# A fitted model's guesses for materials that may not exist (not calculations)

| formula | method | remark | result |
|---|---|---|---|
| LaScO3/PbZrO3 on CaSnO3(001) | an ML model of a dielectric-dependent hybrid + spin-orbit coupling | this method failed a lab check | valence band offset (LaScO3 relative to PbZrO3) -0.8 eV |
| β-AlGaO3/β-AlIn0.25Ga0.75O3 on β-Al0.25Ga1.75O3(001) | an ML model of a dielectric-dependent hybrid + spin-orbit coupling | this method failed a lab check | valence band offset (β-AlGaO3 relative to β-AlIn0.25Ga0.75O3) 0.0 eV |
| β-AlGaO3/β-AlIn0.25Ga0.75O3 on β-Al1.25Ga0.75O3(010) | an ML model of a dielectric-dependent hybrid + spin-orbit coupling | this method failed a lab check | valence band offset (β-AlGaO3 relative to β-AlIn0.25Ga0.75O3) 0.0 eV |
| β-Al1.25In0.25Ga0.5O3/β-Al1.5Ga0.5O3 on β-Al0.25Ga1.75O3(010) | an ML model of a dielectric-dependent hybrid + spin-orbit coupling | this method failed a lab check | valence band offset (β-Al1.25In0.25Ga0.5O3 relative to β-Al1.5Ga0.5O3) 0.0 eV |
| PbZr0.25Sn0.75O3/strontium hafnate on La0.5Bi0.5Ga0.75Sc0.25O3(001) | an ML model of a dielectric-dependent hybrid + spin-orbit coupling | this method failed a lab check | valence band offset (PbZr0.25Sn0.75O3 relative to SrHfO3) 1.0 eV |
| K0.5Ag0.5TaO3/SrZr0.25Ti0.75O3 on K0.5Ag0.5TaO3(001) | an ML model of a dielectric-dependent hybrid + spin-orbit coupling | this method failed a lab check | valence band offset (K0.5Ag0.5TaO3 relative to SrZr0.25Ti0.75O3) 0.2 eV |
| LaLu0.75Y0.25O3/barium zirconate on BaZr0.5Ti0.5O3(001) | an ML model of a dielectric-dependent hybrid + spin-orbit coupling | this method failed a lab check | valence band offset (LaLu0.75Y0.25O3 relative to BaZrO3) 0.7 eV |
| β-In0.25Ga1.75O3/β-Al1.25In0.5Ga0.25O3 on β-AlGaO3(−201) | an ML model of a dielectric-dependent hybrid + spin-orbit coupling | this method failed a lab check | valence band offset (β-In0.25Ga1.75O3 relative to β-Al1.25In0.5Ga0.25O3) 0.0 eV |
| Y0.5Bi0.5Sc0.5In0.5O3/SrZr0.5Sn0.5O3 on La0.5Y0.5ScO3(001) | an ML model of a dielectric-dependent hybrid + spin-orbit coupling | this method failed a lab check | valence band offset (Y0.5Bi0.5Sc0.5In0.5O3 relative to SrZr0.5Sn0.5O3) 1.5 eV |
| β-AlIn0.25Ga0.75O3/β-Al0.75Sc1.25O3 on β-Al0.25Ga1.75O3(010) | an ML model of a dielectric-dependent hybrid + spin-orbit coupling | this method failed a lab check | valence band offset (β-AlIn0.25Ga0.75O3 relative to β-Al0.75Sc1.25O3) -0.1 eV |
| AgNb0.75Sb0.25O3/Sr0.5Pb0.5SnO3 on KNbO3(001) | an ML model of a dielectric-dependent hybrid + spin-orbit coupling | this method failed a lab check | valence band offset (AgNb0.75Sb0.25O3 relative to Sr0.5Pb0.5SnO3) -0.1 eV |
| NaSbO3/PbGeO3 on PrScO3(001) | an ML model of a dielectric-dependent hybrid + spin-orbit coupling | this method failed a lab check | valence band offset (NaSbO3 relative to PbGeO3) -1.3 eV |
| K0.5Na0.5TaO3/K0.5Ag0.5TaO3 on KTaO3(001) | an ML model of a dielectric-dependent hybrid + spin-orbit coupling | this method failed a lab check | valence band offset (K0.5Na0.5TaO3 relative to K0.5Ag0.5TaO3) -0.3 eV |
| potassium niobate/PbHf0.25Ge0.75O3 on Ba0.5Sr0.5TiO3(001) | an ML model of a dielectric-dependent hybrid + spin-orbit coupling | this method failed a lab check | valence band offset (KNbO3 relative to PbHf0.25Ge0.75O3) -0.8 eV |
| β-AlGaO3/β-Al0.5In0.5GaO3 on β-In0.25Ga1.75O3(−201) | an ML model of a dielectric-dependent hybrid + spin-orbit coupling | this method failed a lab check | valence band offset (β-AlGaO3 relative to β-Al0.5In0.5GaO3) -0.5 eV |
| LaAl0.25Sc0.75O3/SrZr0.25Hf0.75O3 on PbHfO3(001) | an ML model of a dielectric-dependent hybrid + spin-orbit coupling | this method failed a lab check | valence band offset (LaAl0.25Sc0.75O3 relative to SrZr0.25Hf0.75O3) 0.5 eV |
| strontium zirconate/Ba0.5Pb0.5ZrO3 on Ba0.5Pb0.5Hf0.75Sn0.25O3(001) | an ML model of a dielectric-dependent hybrid + spin-orbit coupling | this method failed a lab check | valence band offset (SrZrO3 relative to Ba0.5Pb0.5ZrO3) -1.0 eV |
| silver antimonate/strontium titanate on BiScO3(001) | an ML model of a dielectric-dependent hybrid + spin-orbit coupling | this method failed a lab check | valence band offset (AgSbO3 relative to SrTiO3) 0.3 eV |
| strontium stannate/Na0.5Ag0.5Nb0.25Sb0.75O3 on YLuO3(001) | an ML model of a dielectric-dependent hybrid + spin-orbit coupling | this method failed a lab check | valence band offset (SrSnO3 relative to Na0.5Ag0.5Nb0.25Sb0.75O3) -0.9 eV |
| β-Al0.5In0.5GaO3/β-Ga2O3 on β-In0.25Ga1.75O3(010) | an ML model of a dielectric-dependent hybrid + spin-orbit coupling | this method failed a lab check | valence band offset (β-Al0.5In0.5GaO3 relative to β-Ga2O3) 0.2 eV |
| β-Al0.25Ga1.75O3/β-Al1.25In0.25Ga0.5O3 on β-Al1.25Ga0.75O3(001) | an ML model of a dielectric-dependent hybrid + spin-orbit coupling | this method failed a lab check | valence band offset (β-Al0.25Ga1.75O3 relative to β-Al1.25In0.25Ga0.5O3) 0.2 eV |
| PbZr0.25Ge0.75O3/PbSn0.75Ti0.25O3 on GdScO3(001) | an ML model of a dielectric-dependent hybrid + spin-orbit coupling | this method failed a lab check | valence band offset (PbZr0.25Ge0.75O3 relative to PbSn0.75Ti0.25O3) 0.1 eV |
| silver tantalate/La0.5Y0.5Al0.25Sc0.75O3 on BaZrO3(001) | an ML model of a dielectric-dependent hybrid + spin-orbit coupling | this method failed a lab check | valence band offset (AgTaO3 relative to La0.5Y0.5Al0.25Sc0.75O3) 0.6 eV |
| SrTiO3/CaTiO3 on NdGaO3(001) | an ML model of a dielectric-dependent hybrid + spin-orbit coupling | this method failed a lab check | valence band offset (SrTiO3 relative to CaTiO3) 0.2 eV |
| β-In0.5Ga1.5O3/β-AlIn0.5Ga0.5O3 on β-Ga2O3(010) | an ML model of a dielectric-dependent hybrid + spin-orbit coupling | this method failed a lab check | valence band offset (β-In0.5Ga1.5O3 relative to β-AlIn0.5Ga0.5O3) 0.1 eV |
| β-AlSc0.5Ga0.5O3/β-Al0.75Ga1.25O3 on β-Al1.25In0.5Ga0.25O3(001) | an ML model of a dielectric-dependent hybrid + spin-orbit coupling | this method failed a lab check | valence band offset (β-AlSc0.5Ga0.5O3 relative to β-Al0.75Ga1.25O3) -0.1 eV |
| BaHf0.5Ti0.5O3/lanthanum scandate on BaSnO3(001) | an ML model of a dielectric-dependent hybrid + spin-orbit coupling | this method failed a lab check | valence band offset (BaHf0.5Ti0.5O3 relative to LaScO3) 0.0 eV |
| β-Al1.5In0.5O3/β-Al0.25In0.25Ga1.5O3 on β-In0.25Ga1.75O3(−201) | an ML model of a dielectric-dependent hybrid + spin-orbit coupling | this method failed a lab check | valence band offset (β-Al1.5In0.5O3 relative to β-Al0.25In0.25Ga1.5O3) -0.2 eV |
| Ba0.5Pb0.5HfO3/barium metasilicate on BaSnO3(001) | an ML model of a dielectric-dependent hybrid + spin-orbit coupling | this method failed a lab check | valence band offset (Ba0.5Pb0.5HfO3 relative to BaSiO3) 0.3 eV |
| PbZr0.25Sn0.75O3/SrZr0.25Sn0.75O3 on Ba0.5Pb0.5TiO3(001) | an ML model of a dielectric-dependent hybrid + spin-orbit coupling | this method failed a lab check | valence band offset (PbZr0.25Sn0.75O3 relative to SrZr0.25Sn0.75O3) 1.2 eV |
| BiAl0.5Sc0.5O3/BaSn0.5Ge0.5O3 on PbHfO3(001) | an ML model of a dielectric-dependent hybrid + spin-orbit coupling | this method failed a lab check | valence band offset (BiAl0.5Sc0.5O3 relative to BaSn0.5Ge0.5O3) 0.8 eV |
| PbSn0.25Ti0.75O3/Ca0.5Pb0.5SnO3 on BiScO3(001) | an ML model of a dielectric-dependent hybrid + spin-orbit coupling | this method failed a lab check | valence band offset (PbSn0.25Ti0.75O3 relative to Ca0.5Pb0.5SnO3) 0.2 eV |